ML-HSE06 predicts that amorphous Ge0.08As0.26Te0.66 (remark: a learned potential made the glass) has an estimated E_g excluding tail states of 1.32 eV.